Machine-learning estimates, not calculations

When the (Mo(i) + V(S)) complex in 2H-MoS2 in P63/mmc, No. 194 is calculated with surrogate HSE, the binding energy (positive if they attract) (v_S(-1) + Mo_i(+1) → v_S–Mo_i(0)) is 2.73 eV.
We ran surrogate HSE on the (V(Cd) + Mg(Cd)) complex in CdTe and found that its binding energy (positive if they attract) (between neutral defects) is 0.17 eV.
When the (Mn(i) + Li(Si)) complex in Si2N2O in Cmc21, No. 36 is calculated with ML-HSE (remark: shallow levels aren't counted), the transition level above valence band (0/-1) is 2.8 eV.
We ran estimated HSE on the (C(i) + Al(Ga)) complex in GaSb and found that its binding energy (positive if they attract) (Fermi level at mid-gap) is 0.37 eV.
When the (V(As) + Fe(Ga)) complex in GaAs is calculated with ML-HSE, the binding energy (positive if they attract) (Fe_Ga(-1) + v_As(-1) → Fe_Ga–v_As(-2)) is 0.46 eV.
We ran ML-HSE on migration of the Ni(C)–V(C) pair in SiC in P63mc, No. 186 (4H, -2 charge state) and found that its migration barrier is 4 eV.
We ran surrogate HSE on the (Fe(Al) + Fe(Al)) complex in α-Al2O3 and found that its binding energy (positive if they attract) (Fe_Al(0) + Fe_Al(+1) → Fe_Al–Fe_Al(+1)) is 0.25 eV.
We ran ML-predicted r²SCAN on migration of the Cu(Ca)–V(Ca) pair in CaF2 in Fm-3m, No. 225 (fluorite-type, -2 charge state) and found that its migration barrier is 1.85 eV.
When N on O's site next to P on In's site in bixbyite In2O3 in Ia-3 is calculated with ML-predicted HSE (remark: shallow levels aren't counted), the transition level below conduction band (+4/+3) is 1.5 eV.
We ran surrogate r²SCAN on chromium interstitial migration in GaN (+2 charge state) and found that its migration barrier is 1.36 eV.
We ran surrogate HSE on C on Al's site next to S on N's site in wurtzite AlN in P63mc (remark: shallow levels aren't counted) and found that its transition level above valence band (-2/-3) is 5.47 eV.
When migration of the C(O)–V(O) pair in ZnO (-2 charge state) is calculated with surrogate r²SCAN, the migration barrier is 2.71 eV.